{"compound": "tetragonal AgMg₂InTe₄ (silver magnesium indium telluride)", "space_group": "I4̄2m", "method": "ML-r²SCAN and r²SCAN+rVV10", "high-frequency dielectric constant ε∞": 6.67}
{"compound": "hexagonal MgRh₆SiP₃", "space_group": "P6̄m2", "method": "ML-r2SCAN", "plasma energy ħω_p [eV]": 2.99}
{"compound": "film of Cu (111) (Fm3̄m) on Gd₃NbO₇ (010) (Cmcm)", "method": "ML-r²SCAN+rVV10 with HSE06 band edges", "remark": "this method failed a lab check; 4f levels left out", "ΦBn [eV]": 1.77}
{"compound": "cubic Ag₂In intermetallic", "space_group": "I4̄3m", "method": "ML-r2SCAN", "mean linear CTE at room temperature [10⁻⁶/K]": 23.8}